Note: every value here is a machine-learned estimate of the named method's result; none was calculated or measured. Some random noise has been added.

Within the ML-estimated r2SCAN approximation, the impurity-modified work of separation for Tl(0001) in contact with rock salt-type TiC(001) across an interface containing 1.1e15 Mn atoms per square centimetre (remark: not checked against measurements) takes the value 2.10 J/m².
Our ML-estimated HSE06 estimate of the complex binding energy (sum of the two neutral formation energies minus that of the neutral pair) for the nearest-neighbour pair of a single Mg atom replacing Si and Nb occupying one Ge site in SiGe (F-43m) is about 2.0 eV.
With exchange and correlation described by ML-estimated r2SCAN, the relaxed film-substrate work of separation for Ce(111) on α-MoB-type MoB(110) with an amount of O equivalent to 1/2 ML between them (remark: not checked against measurements) is about 1.73 J/m2.
We report the ML-estimated r2SCAN+rVV10 work of adhesion (energy per area to part the interface into relaxed surfaces, leaving the impurity where the energy is lower) for Ta(110) deposited over F at a coverage of 0.50 ML on TiO2-ended SrTiO3(001) (cubic perovskite structure) (remark: this method failed a lab check: a work of adhesion's change between two substrates) as 1.5 J/m².
The value we adopt for the ML-estimated HSE06 pair binding strength (energy by which the neutral pair lies below its separate neutral constituents) of substitutional Zr on the Mg site paired with one Sc atom in place of a host Mg atom at nearest-neighbour distance in rock-salt MgO is about 0.6 eV.
Our ML-estimated r2SCAN estimate of the dopant segregation energy (positive if the dopant prefers the semiconductor interior to every interface site) for the PdSi/Ge(111) heterointerface hosting C at an interstitial site (remark: an idealized interface) is about -2.4 eV.
Checked the ML-estimated r2SCAN work of separation (relaxed separated slabs minus the joined interface, per unit area, with the impurity on its preferred side) for the Nb(110)-on-baddeleyite-type HfO2(-111) interface carrying 6.9 atoms of H per square nanometre (remark: not checked against measurements) and got 0.9 J/m².
In the case of the Au(001)-on-caesium chloride-type RuSi(110) interface carrying 8.4e14 Si atoms per square centimetre (remark: not checked against measurements), the relaxed adhesion energy (work per area to split the interface, minimized over which surface keeps the impurity) from ML-estimated r2SCAN is 2.05 J/m².
For the 1NN complex of the Ru_i defect with a single Ga atom replacing Ge in germanium, ML-estimated HSE06 gives the pair binding energy (neutral charge states, negative if unbound) as 1.01 eV.
The complex binding energy (sum of the two neutral formation energies minus that of the neutral pair) that ML-estimated HSE06 assigns to interstitial Pt and one vanadium atom in an interstitial position on neighbouring sites in hafnon, HfSiO4 is about 1.6 eV.
Checked the ML-estimated r2SCAN+rVV10 work of separation (relaxed, with the impurity staying on whichever surface gives the lower energy) for S-ended Ti2SC(0001) (211 MAX structure) coated with Sb(0001), with an amount of Cl equivalent to 2.14 ML at the boundary (remark: this method has passed no lab check, and failed one on pairs that react) and got 0.3 J/m2.
Question: For the S_i defect directly beside Co on the Zn sublattice in ZnS, what is the neutral-pair binding energy in ML-estimated HSE06? Answer: 2.84 eV.
The ML-estimated HSE06 number for the binding energy (separated minus paired, all defects neutral) of the Sc_Zn substitutional defect paired with Mg at a site normally held by Zn at nearest-neighbour distance in zinc-blende ZnTe is about 0.9 eV.
For one Se atom in place of a host O atom in the first coordination shell of a single Mo interstitial in tetragonal SrTiO3, we find the ML-estimated HSE06 neutral-pair binding energy to be 0.62 eV.
Note on the Mn interstitial paired with the Cl_i defect at nearest-neighbour distance in tetragonal SrTiO3: defect-pair binding energy (all species neutral, positive for attraction) with ML-estimated HSE06 is 3.40 eV.
The ML-estimated HSE06 data give the neutral-interstitial binding energy for the Na interstitial trapped by a vacancy whose nearest neighbours include one Zn in Si (Fd-3m) as about 2.7 eV.
